1. Lu2Ti10Mn3Cu [I4mm]: ML-r²SCAN λ_dip (reflectance) 467 nm
2. Hf4AlSnAs2 [P-6m2, #187]: ML-r²SCAN λ_dip (reflectance) 527 nm
3. AgMnCrS4 [P3m1, #156]: ML-r²SCAN λ_dip (reflectance) 545 nm
4. BaSr3ScIn3P8 [P-4m2, #115]: ML-r²SCAN λ_dip (reflectance) 594 nm
5. Ta5Mn3Nb6Se2S18 [Pm]: ML-r2SCAN+rVV10 λ_dip (reflectance) 559 nm
6. Ti2NiIn [I4/mmm, #139]: ML-r²SCAN λ_dip (reflectance) 603 nm
7. Ca8Mg24In3Ga21 [P63/m]: ML-r²SCAN λ_dip (reflectance) 574 nm
8. YRuRhAl2 [I-4m2, #119]: ML-r²SCAN λ_dip (reflectance) 487 nm
9. Hf3Si3C2S6 [P4/mmm]: ML-r²SCAN λ_dip (reflectance) 558 nm
10. HfCrBi6 [F-43m, #216]: ML-r²SCAN λ_dip (reflectance) 501 nm
11. PRhIn4 [I4/mcm, #140]: ML-r²SCAN λ_dip (reflectance) 560 nm
12. La4MgIn2 [R-3m, #166]: ML-r²SCAN λ_dip (reflectance) 588 nm
13. ScCo2BP [I4mm, #107]: ML-r²SCAN λ_dip (reflectance) 451 nm
14. Ca2Pd3Bi2 [R3m, #160]: ML-r²SCAN λ_dip (reflectance) 620 nm
15. Ta6Ga23As [Fm-3m, #225]: ML-r²SCAN λ_dip (reflectance) 544 nm
16. VTa4Ga [Cmmm]: ML-r²SCAN λ_dip (reflectance) 428 nm